Estimates, from a fitted model

# ML-estimated thermal conductivity λ [W/(m K)]; ML-estimated bulk modulus [gigapascals]; ML-estimated maximum zone-centre phonon frequency [cm⁻¹]
TmPdSe 9.8 90 200
SbI₅ 0.486 9 190
Fe₂MgS₄ 3.84 64 380
CaH₄Se₀.₂₅S₀.₇₅O₆ 1.13 41 2900
ZnI0.8F0.2 1.13 23 340
CsAlZnF₆ 1.84 46 660
ZnFe₁.₉₈₂Cr₀.₀₁₈O₄ 7.3 170 650
Mn₃Si₂O₆ 3.07 120 970